Estimates from a network trained on simulations (not calculations)

| Compound | Symmetry | System | Functional | Remark | Ionization potential [eV] |
|---|---|---|---|---|---|
| Ba3Nb6Si4O26 | P-62m | (11-21) face | ML-DFT-r2SCAN | - | 6.47 |
| CaTm2TeO7 | P21/c | (011) surface | ML-r2SCAN+U | 4f levels left out | 5.77 |
| Zn2AuAlSe4 | I-42m | (102) face | ML-r2SCAN+rVV10 | - | 5.73 |
| AgBiS2 | R-3m | (01-12) surface | ML-r2SCAN+rVV10 | - | 5.00 |
| Ca3ScAlSb4 | C2 | (001) face | ML-DFT-r2SCAN | - | 3.76 |
| Al6CrO12 | R-3 | (10-14) face | ML-DFT-r2SCAN | - | 7.17 |
| Cu3Mo2O8(OH)2 | P-1 | (12-1) face | ML-r2SCAN+U | - | 7.54 |
| Rb2NaVBr6 | Fm-3m | (100) face | ML-r2SCAN+U | - | 5.94 |
| NaLi3Be16P3N9 | P21/m | (20-3) face | ML-r2SCAN+rVV10 | - | 3.62 |
| Na2CO3 | P21/m | (001) surface | ML-r2SCAN+rVV10 | - | 4.47 |
| Cd3Ag2SnSe6S2 | Pc | (001) face | ML-r2SCAN+rVV10 | - | 5.44 |
| C7H10O5 | P21 | (001) face | ML-r2SCAN+rVV10 | - | 6.07 |
| Ag2CdSiS4 | Pnma | (100) face | ML-r2SCAN+rVV10 | - | 5.89 |
| CoSb2O4 | P42/m | (114) face | ML-r2SCAN+U | - | 5.41 |
| Hg3Ra7Cl20 | C2/m | (100) face | ML-r2SCAN+rVV10 | - | 6.77 |
| Ag2CaSnTe4 | P-42m | (001) surface | ML-DFT-r2SCAN | - | 5.42 |
| Ca4Ga6O13 | I-43m | (110) face | ML-r2SCAN+rVV10 | - | 5.19 |
| CaHg2ZnTe4 | I-42m | (001) face | ML-r2SCAN+rVV10 | - | 5.72 |
| CaMgZn2O4 | I-42m | (110) face | ML-r2SCAN+U | - | 5.34 |
| Y2AlN3 | C2/c | (20-1) surface | ML-DFT-r2SCAN | - | 4.06 |
| RhNO4 | Pnma | (011) face | ML-DFT-r2SCAN | - | 6.79 |
| NiMnTa4O12 | P-1 | (1-11) face | ML-r2SCAN+U | - | 6.43 |
| CuMgGaS3 | P21 | (101) face | ML-DFT-r2SCAN | - | 5.31 |
| YGaN2 | Fdd2 | (100) face | ML-DFT-r2SCAN | - | 3.79 |